| formula | space group | case | method | remark | result |
|---|---|---|---|---|---|
| NiZn2WO6 | C2/m, No. 12 | - | ML-HSE | - | predicted bandgap 3.75 eV |
| β-Sc1.5Lu0.5O3/β-AlGaO3 interface (substrate: β-Al1.25In0.25Ga0.5O3(001)) | - | - | an ML model of a dielectric-dependent hybrid + spin-orbit coupling | this method failed a lab check | CBO (second layer − the first layer) -0.59 eV |
| In0.375Al0.625P0.9375Sb0.0625/Hg0.3125Cd0.6875Te0.4375Se0.5625 interface (substrate: In0.625Ga0.375As(110)) | - | - | ML-HSE06 + spin-orbit coupling | this method failed a lab check | CBO (second layer − the first layer) -0.62 eV |
| BaInCa2Au4 | R-3m, No. 166 | - | ML-r²SCAN | - | plasma frequency 3.60 eV |
| SiMgTiOxNy glass (Si:Mg:Ti = 87:10:3, O:N = 61:39) | - | - | ML-r²SCAN | a learned potential made the glass | predicted Eg including tail states 2.36 eV |
| manganese in silver at 600 K | - | - | ML-r²SCAN | - | ΔG_seg at grain boundaries -0.01 eV |
| In0.3125Al0.6875As/Al0.6875Ga0.3125As0.4375Sb0.5625 interface (substrate: InAs(001)) | - | - | ML-HSE06 + spin-orbit coupling | this method failed a lab check | CBO (second layer − the first layer) 0.33 eV |
| Mo2B3 | Imm2, No. 44 | - | ML-r²SCAN | - | bulk modulus B0 321 GPa |
| C12H13NO6 | P-1, No. 2 | - | ML-r²SCAN+rVV10 | - | effective hole mass 9.9 m0 |
| BaTi2BeHg2O8 | C2/m, No. 12 | (20-1) slab | ML-r²SCAN | - | specific surface energy 0.64 J/m^2 |
| La4ZrSn2 | C2/m, No. 12 | - | ML-r²SCAN | - | room-temperature resistivity 189 μΩ-cm |
| CaTiTeO6 | P-1, No. 2 | - | ML-r²SCAN | without LO-TO splitting | highest phonon wavenumber at q = 0 (without LO–TO splitting) 750 cm⁻¹ |
| Sr3SnO4 | Pa-3 | (210) surface | an ML model of the study of adsorption in HSE06+D4 (starting from r²SCAN+rVV10's structures) | - | ΔE_ads(CO) at the HSE06-D4 level -0.78 eV |
| Hg0.375Cd0.125Mg0.5Te/In0.875Ga0.125As0.875P0.125 interface (substrate: CdTe(110)) | - | - | ML-HSE06 + spin-orbit coupling | this method failed a lab check | VBO (first layer − the second layer) -0.46 eV |
| Ba6Ti4S7O7 | P2_1, No. 4 | - | ML-r²SCAN and r²SCAN+rVV10 | - | ε∞ 4.96 |
| barium trisulfide (001)/hexagonal cadmium sulfide (11-20) interface | - | - | ML-r²SCAN+rVV10 | this method failed a lab check | work of separation (WoS) 0.44 J/m^2 |